Formula & Method & Remark & E [GPa] \\
\hline
Al₀.₅₁La₀.₃₇Si₀.₁₂O₁.₂₁₃N₀.₂₃₁ glass & ML-r²SCAN+rVV10 & a learned potential made the glass & 103 \\
Ge₂₄Si₁₈S₃₈Te₂₀ glass & ML-r²SCAN+rVV10 & a learned potential made the glass & 19.7 \\
53.3TeO₂-21.2Al₂O₃-25.5TiO₂ glass (mol%) & ML-r²SCAN+rVV10 & a learned potential made the glass & 73 \\
Fe₅₅Co₂₈P₁₇ glass & ML-r²SCAN & a learned potential made the glass; the modulus is about 15% above a fully relaxed glass's & 153 \\